Note: every value here is a machine-learned estimate of the named method's result; none was calculated or measured. Some random noise has been added.

The surrogate r2SCAN+rVV10 value of the separation energy per unit area (after relaxation, impurity kept on the side that minimizes the energy) for Si-terminated W5Si3-structured W₅Si₃(110) coated with Cu(111), with Cl at a dose of 1.3e15 cm^-2 at the boundary (remark: this method has passed no lab check, and failed one on pairs that react) is 1.8 J m⁻².
Method: surrogate r2SCAN+rVV10; property: work of separation (relaxed separated slabs minus the joined interface, per unit area, with the impurity on its preferred side); structure: Ag(111) deposited over 7.4 H atoms per square nanometre on B-terminated aluminium diboride-structured VB₂(0001) (remark: this method has passed no lab check, and failed one on pairs that react); value: about 1.40 J m⁻².
Surrogate r2SCAN+rVV10 | an overlayer of Al(001) on rock salt-structured LiF(001) with Mg at 5.6 atoms per nm² at the buried interface (remark: this method failed a lab check: a work of adhesion's change between two substrates) | film-substrate work of separation (including relaxation, with the impurity remaining on the surface where it is more stable) | 0.6 J m⁻²
The relaxed work of separation (cost per unit area of detaching the film, with the impurity on the more favourable face) for Mo(110) on FeSi-structured CoSi(110) with an amount of C equivalent to 0.42 ML trapped beneath the film (remark: this method has passed no lab check, and failed one on pairs that react), according to surrogate r2SCAN+rVV10, is about 3.6 J m⁻².
Method: surrogate r2SCAN+rVV10; property: relaxed work of separation; structure: a film of Ca(111) on aluminium diboride-structured ScB₂(10-11) with 4.0e14 Ti atoms per square centimetre at the interface (remark: this method has passed no lab check, and failed one on pairs that react); value: 1.6 J m⁻².
Result for the interface between Nb(110) and Ta-terminated CuAl2-structured Ta₂B(001) containing Cr impurities at 1.2e15 cm⁻² (remark: not checked against measurements), surrogate r2SCAN level, impurity-modified work of separation: 4.3 J m⁻².
Method: surrogate r2SCAN; property: work of adhesion (energy per area to part the interface into relaxed surfaces, leaving the impurity where the energy is lower); structure: rock salt-structured TiN(001) covered first with Al at 1/2 monolayer coverage and then with Au(111) (remark: not checked against measurements); value: about 1.1 J m⁻².
Within surrogate r2SCAN, the relaxed work of separation (impurity left on the energetically preferred surface) for Ag(111) in contact with orthorhombic perovskite-structured LaInO₃(010) across an interface containing N at a dose of 4.9e14 cm^-2 (remark: not checked against measurements) comes to 0.7 J m⁻².
